Estimates for ideal, clean interfaces

With estimated r2SCAN+rVV10, we obtain for Pmc21 AlGaN2(100) [wurtzite (11-20)] on a Fm-3m cadmium fluoride (111) substrate an ideal work of separation (W_sep) of 2.1 J/m². Calculations on Fm-3m copper(100) on an I4/mcm dinickel boride (101) substrate with estimated r2SCAN+rVV10 yield an ideal work of separation (W_sep) of 3.9 J/m². With estimated r2SCAN+rVV10, we obtain for I4/mmm titanium trialuminide (112) on a Cmcm Y3Ge4(001) substrate an ideal work of separation (W_sep) of 2.1 J/m². With estimated r2SCAN+rVV10, we obtain for the barium oxide (110)–rhodium(111) interface (remark: this method failed a lab check: a work of adhesion's change between two substrates) a separation work of 1.5 J/m². Calculations on Pm-3m MgAu(111) on Fm-3m CeO2(111) with estimated r2SCAN+rVV10 (remark: this method failed a lab check: work of separation) yield an ideal work of separation (W_sep) of 1.5 J/m². Calculations on P63/mcm pentatitanium trisilicide (0001) on a P63/mmc holmium(10-11) substrate with estimated r2SCAN+rVV10 yield an ideal work of separation (W_sep) of 3 J/m². Calculations on Fm-3m zirconium dodecaboride (100) on a P42/nmc zirconia(001) substrate with estimated r2SCAN+rVV10 (remark: this method failed a lab check: work of separation) yield an ideal work of separation (W_sep) of 2.3 J/m². Calculations on Pm-3m Ni3Ge(100) on a P42/mnm iridium oxide (110) substrate with estimated r2SCAN+rVV10 yield an ideal work of separation (W_sep) of 3.3 J/m². With estimated r2SCAN+rVV10, we obtain for Pm-3n V3Sb(110) on a Fm-3m rubidium sulfide (111) substrate (remark: this method failed a lab check: work of separation) an ideal work of separation (W_sep) of 0.9 J/m². With estimated r2SCAN+rVV10, we obtain for the sodium tantalate (120)–tin(100) interface (remark: this method failed a lab check: a work of adhesion's change between two substrates) a separation work of 0.4 J/m². Calculations on P42/n Hf3Ge(100) on I4/mmm Ba4Sb2O(001) with estimated r2SCAN+rVV10 (remark: this method failed a lab check: work of separation) yield an ideal work of separation (W_sep) of 1.5 J/m². Calculations on Pm-3n trichromium silicide (111) on an Imma zinc orthostannate (101) [spinel (111)] substrate with estimated r2SCAN+rVV10 (remark: this method failed a lab check: work of separation) yield an ideal work of separation (W_sep) of 3.2 J/m². With estimated r2SCAN+rVV10, we obtain for the potassium bromide (110)–tungsten(110) interface (remark: this method failed a lab check: a work of adhesion's change between two substrates) a separation work of 0.6 J/m². With estimated r2SCAN+rVV10, we obtain for Os(0001) on ThO2(111) (fluorite structure) (remark: this method failed a lab check: a work of adhesion's change between two substrates) a separation work of 1.2 J/m². With estimated r2SCAN+rVV10, we obtain for P-421c Pd4Se(110) on a Pnma dinickel silicide (101) substrate an ideal work of separation (W_sep) of 3.7 J/m². With estimated r2SCAN+rVV10, we obtain for P4/mmm Sr2Nb5O9(001) on a Pm-3m LaPb3(110) substrate an ideal work of separation (W_sep) of 1.3 J/m². Calculations on Au(111) on ZrN(110) (rock salt structure) with estimated r2SCAN+rVV10 (remark: this method has passed no lab check, and failed one on pairs that react) yield a separation work of 2.9 J/m². Calculations on P21/c tantalum oxynitride (11-1) on a Pnma strontium zinc oxide (101) substrate with estimated r2SCAN+rVV10 yield an ideal work of separation (W_sep) of 1.4 J/m². With estimated r2SCAN+rVV10, we obtain for Pbcm TlF(100) on P21/c Bi2O3(010) an ideal work of separation (W_sep) of 0.2 J/m². Calculations on Fm-3m gold(100) on a P21/c molybdenum dioxide (010) substrate with estimated r2SCAN+rVV10 yield an ideal work of separation (W_sep) of 0.7 J/m². With estimated r2SCAN+rVV10, we obtain for P63/mmc dysprosium(10-10) on an I4/m Ti4O5(100) substrate an ideal work of separation (W_sep) of 2.8 J/m². With estimated r2SCAN+rVV10, we obtain for P63mc zinc oxide (11-20) on a P21/c lanthanum tantalate (100) substrate an ideal work of separation (W_sep) of 1.1 J/m². Calculations on Fd-3m LuIr2(100) on Pm-3m YbHg(110) with estimated r2SCAN+rVV10 yield an ideal work of separation (W_sep) of 3 J/m². With estimated r2SCAN+rVV10, we obtain for C2/m Ni3Sn4(001) on a Fm-3m sodium bromide (110) substrate (remark: this method failed a lab check: work of separation) an ideal work of separation (W_sep) of 0.5 J/m². Calculations on Pm-3m HfIr3(110) on a Cmcm titanium disilicide (021) substrate with estimated r2SCAN+rVV10 yield an ideal work of separation (W_sep) of 5.5 J/m². Calculations on Re(0001) on Ta2C(0001) (anti-CdI2 structure) with estimated r2SCAN+rVV10 (remark: this method has passed no lab check, and failed one on pairs that react) yield a separation work of 5.8 J/m². Calculations on Fm-3m gold(111) on an I-42m Cu2HgGeS4(110) substrate with estimated r2SCAN+rVV10 (remark: this method failed a lab check: work of separation) yield an ideal work of separation (W_sep) of 1 J/m². With estimated r2SCAN+rVV10, we obtain for Fm-3m cadmium fluoride (111) on a R-3m GST124(0001) substrate an ideal work of separation (W_sep) of 0.3 J/m². With estimated r2SCAN+rVV10, we obtain for Fd-3m zinc chromite (100) on a R-3m LiRhO2(10-14) substrate an ideal work of separation (W_sep) of 2 J/m². With estimated r2SCAN+rVV10, we obtain for P213 PtAl(100) on a Pm-3m YMg(110) substrate an ideal work of separation (W_sep) of 2.7 J/m². With estimated r2SCAN+rVV10, we obtain for R-3 BaSnF6(10-10) on Fm-3m SrSe(100) an ideal work of separation (W_sep) of 0.3 J/m². With estimated r2SCAN+rVV10, we obtain for P2/c scandium tantalate (110) on a P21/m zirconium trisulfide (001) substrate an ideal work of separation (W_sep) of 0.4 J/m².